Estimated by a model fitted to DFT

ML-estimated r2SCAN+rVV10 run on Cmcm Pd3S(111) on Fm-3m ThP(100) finished: work of separation = 2.75 J/m²
ML-estimated r2SCAN+rVV10 run on Sb2Te(0001)/ScN(100) junction (remark: this method failed a lab check: work of separation) finished: work of separation = 0.47 J/m²
ML-estimated r2SCAN+rVV10 run on RuAs2(001)/4H SiC(0001)B junction finished: work of separation = 3.36 J/m²
ML-estimated r2SCAN+rVV10 run on Fm-3m ScS(100) on Pm-3m TiIr3(110) finished: work of separation = 3.48 J/m²
ML-estimated r2SCAN+rVV10 run on NbAs2(10-1)/TaS2(0001) junction finished: work of separation = 0.53 J/m²
ML-estimated r2SCAN+rVV10 run on YZn(100)/ZrRh3(100) junction finished: work of separation = 4.3 J/m²
ML-estimated r2SCAN+rVV10 run on BaMoO4(001)/HfSe3(001) junction finished: work of separation = 0.27 J/m²
ML-estimated r2SCAN+rVV10 run on La2BiO2(101)/Y3Ge5(001) junction finished: work of separation = 1.38 J/m²